## As3Sn (Pm-3n), (100) surface
ML-DFT (r2SCAN) results
adsorption energy of F by r2SCAN: -0.33 eV

## TiNb5C4(11-2) slab (C2/m, No. 12)
an ML model of the study of adsorption in HSE06 (starting from r2SCAN's structures) results
adsorption energy of H by HSE06: -1.28 eV